Predictions of a model fitted to DFT for real and hypothetical materials (not calculations)

| compound | theory | remark | modulus of elasticity [GPa] |
|---|---|---|---|
| melt-quenched amorphous aluminum-iron-nitrogen-hydrogen (62 at.% Al, 10 at.% Fe, 19 at.% N and 9 at.% H, density 2.350 g/cm³) | ML-r2SCAN+rVV10 | a learned potential made the glass | 141 |
| melt-quenched amorphous germanium-phosphorus-tellurium (52 at.% Ge, 23 at.% P and 25 at.% Te) | ML-r2SCAN+rVV10 | a learned potential made the glass | 44.9 |
| amorphous Hf51Lu42Ti7 oxide | ML-r2SCAN+rVV10 | a learned potential made the glass | 134 |
| amorphous Sb25Te75 | ML-r2SCAN+rVV10 | a learned potential made the glass | 20.8 |
| amorphous In62Si38 oxide | ML-r2SCAN+rVV10 | a learned potential made the glass | 90 |
| amorphous Ga34Ag33Zn17In16 oxide | ML-r2SCAN+rVV10 | a learned potential made the glass | 84 |
| amorphous Zr79B16Ni5 | ML-r2SCAN meta-GGA | a learned potential made the glass; the modulus is about 15% above a fully relaxed glass's | 80 |
| melt-quenched amorphous zirconium-gallium-antimony-sulfur (18 at.% Zr, 5 at.% Ga, 72 at.% Sb and 5 at.% S) | ML-r2SCAN+rVV10 | a learned potential made the glass | 44.6 |
| melt-quenched amorphous Si39.1Ca2.5O14N44.4 | ML-r2SCAN+rVV10 | a learned potential made the glass | 202 |
| melt-quenched amorphous Al23.6Y8.5Ge6.6O61.3 | ML-r2SCAN+rVV10 | a learned potential made the glass | 125 |
| amorphous Si3S91Se6 | ML-r2SCAN+rVV10 | a learned potential made the glass | 10.6 |
| amorphous P62Zn23Ga15 oxide | ML-r2SCAN+rVV10 | a learned potential made the glass | 55 |